{"formula": "La3IrSn3", "sg": "C2/m", "case": "(101) surface", "xc": "ML-r²SCAN", "surface energy [J/m²]": 0.8}
{"formula": "Al1 Ba1 Cu1 I3 (111) surface", "sg": "Pna2_1, #33", "xc": "ML-r²SCAN+rVV10", "surface energy [J/m²]": 0.3}
{"formula": "Bi1 Nb3 O16 Tl12 (13-41) surface", "sg": "R3m, #160", "xc": "ML-r²SCAN", "surface energy [J/m²]": 0.2}
{"formula": "Gd3 S4 (112) surface", "sg": "I4/mmm, #139", "xc": "ML-r²SCAN+rVV10", "surface energy [J/m²]": 0.8}
{"formula": "B2 Cu5 Mn2 V1 (111) surface", "sg": "C2/m, #12", "xc": "ML-r²SCAN", "surface energy [J/m²]": 2.0}
{"formula": "CsK3C36", "sg": "Pmm2", "case": "(013) surface", "xc": "ML-r²SCAN", "surface energy [J/m²]": 0.9}
{"formula": "Al5 Ge1 (110) surface", "sg": "C2/m, #12", "xc": "ML-RPBE", "surface energy [J/m²]": 0.6}
{"formula": "Cs1 Sn1 Te2 (10-17) surface", "sg": "R-3m, #166", "xc": "ML-r²SCAN+rVV10", "surface energy [J/m²]": 0.3}